Estimates, from a fitted model

Q: What is the ML-estimated Debye temperature of Ir0.94Ag0.06?
A: 385 K.

Q: What is the ML-estimated formation enthalpy of Y3InCoS7?
A: -1.6 eV/atom.

Q: What is the ML-estimated polycrystalline bulk modulus of LaMo4As12?
A: 170 GPa.

Q: What is the ML-estimated energy gap of La2VCoSe6?
A: 0.07 electron volts.

Q: What is the ML-estimated optical dielectric constant of TlI2Cl?
A: 5.2.

Q: What is the ML-estimated atomic volume of Co2B2WO9?
A: 10.8 Å³.

Q: What is the ML-estimated energy gap of NaCr4BiO14?
A: 2.02 electron volts.

Q: What is the ML-estimated atomic volume of IMn9O25ScTa6?
A: 12.2 Å³.

Q: What is the ML-estimated highest zone-centre phonon frequency of Sc4Ta2NiO12?
A: 813 cm⁻¹.

Q: What is the ML-estimated energy gap of monoclinic Cu1.93Zn0.98Si1.03Se3.98S0.02 (Pc)?
A: 2.11 electron volts.

Q: What is the ML-estimated shear modulus μ of Na0.29Li0.71VO3?
A: 26 GPa.

Q: What is the ML-estimated energy gap of PbCl1.8F0.2?
A: 4.51 electron volts.

Q: What is the ML-estimated stiffness coefficient C44 of CdAgF3?
A: 14.5 GPa.

Q: What is the ML-estimated Young's modulus of Ce3GeC2?
A: 97 GPa.

Q: What is the ML-estimated Young's modulus of Tl0.97Cd0.03?
A: 16.2 GPa.

Q: What is the ML-estimated Young's modulus of EuOH?
A: 101 GPa.